Estimated by a model fitted to DFT

{"compound": "HfSiO4", "space_group": "I41/amd", "system": "Re on Si's site next to interstitial Fe", "method": "ML-predicted hybrid DFT (HSE06)", "remark": "shallow levels aren't counted", "transition level below conduction band (+1/0) [eV]": 2.92}
{"compound": "InGaZnO4", "space_group": "P2/m, #10", "system": "K-for-In substitution complexed with a Sn-for-In substitution, ordered alloy structure", "method": "ML-hybrid DFT (HSE06)", "remark": "shallow levels aren't counted", "transition level below conduction band (0/-1) [eV]": 2.22}
{"compound": "bixbyite In2O3", "space_group": "Ia-3", "system": "Ca on In's site next to Mo on In's site", "method": "ML-estimated hybrid DFT (HSE06)", "remark": "shallow levels aren't counted", "transition level below conduction band (+2/+1) [eV]": 0.58}
{"compound": "diamond cubic Si", "system": "interstitial Co complexed with interstitial Na", "method": "estimated hybrid DFT (HSE06)", "remark": "shallow levels aren't counted", "transition level below conduction band (+2/+1) [eV]": 0.43}
{"compound": "4H-SiC", "system": "interstitial Co complexed with interstitial H", "method": "ML-estimated hybrid DFT (HSE06)", "remark": "shallow levels aren't counted", "transition level below conduction band (+1/0) [eV]": 1.8}
{"compound": "monoclinic HfO2", "system": "Ti-for-Hf substitution complexed with interstitial vanadium", "method": "ML-hybrid DFT (HSE06)", "remark": "shallow levels aren't counted", "transition level below conduction band (+4/+3) [eV]": 5.67}
{"compound": "C", "space_group": "Fd-3m, #227", "system": "substitutional As complexed with interstitial O", "method": "ML-estimated hybrid DFT (HSE06)", "remark": "shallow levels aren't counted", "transition level below conduction band (+1/-1) [eV]": 2.61}
{"compound": "hexagonal La2O3", "space_group": "P-3m1", "system": "C on La's site next to interstitial Fe", "method": "estimated hybrid DFT (HSE06)", "remark": "shallow levels aren't counted", "transition level below conduction band (-4/-5) [eV]": 0.73}
{"compound": "monoclinic ZrO2", "space_group": "P21/c", "system": "Ca on Zr's site next to Na on Zr's site", "method": "ML-estimated hybrid DFT (HSE06)", "remark": "shallow levels aren't counted", "transition level below conduction band (+1/-1) [eV]": 4.47}
{"compound": "h-BN", "space_group": "P63/mmc", "system": "N on B's site next to interstitial Co", "method": "surrogate hybrid DFT (HSE06)", "remark": "shallow levels aren't counted", "transition level below conduction band (0/-1) [eV]": 0.79}
{"compound": "zincite (ZnO)", "system": "interstitial Be complexed with interstitial Li", "method": "ML-hybrid DFT (HSE06)", "remark": "shallow levels aren't counted", "transition level below conduction band (+3/+1) [eV]": 0.18}
{"compound": "β-Ga2O3", "space_group": "C2/m, #12", "system": "antisite Ga on the O sublattice complexed with an O monovacancy", "method": "ML-hybrid DFT (HSE06)", "remark": "shallow levels aren't counted", "transition level below conduction band (+7/+5) [eV]": 3.31}
{"compound": "ZnTe", "space_group": "F-43m, #216", "system": "C-for-Te substitution complexed with a Nb-for-Zn substitution", "method": "estimated hybrid DFT (HSE06)", "remark": "shallow levels aren't counted", "transition level below conduction band (+1/-1) [eV]": 2.17}
{"compound": "corundum (Al2O3)", "system": "Fe-for-Al substitution complexed with an Y-for-Al substitution", "method": "ML-predicted hybrid DFT (HSE06)", "remark": "shallow levels aren't counted", "transition level below conduction band (-1/-2) [eV]": 0.76}
{"compound": "ordered Hf0.5Zr0.5O2", "space_group": "Pc, #7", "system": "Be-for-Hf substitution complexed with interstitial H, ordered alloy structure", "method": "surrogate hybrid DFT (HSE06)", "remark": "shallow levels aren't counted", "transition level below conduction band (-1/-3) [eV]": 0.97}
{"compound": "rutile GeO2", "space_group": "P4_2/mnm, #136", "system": "P-for-O substitution complexed with interstitial Cu", "method": "ML-predicted hybrid DFT (HSE06)", "remark": "shallow levels aren't counted", "transition level below conduction band (+2/+1) [eV]": 2.14}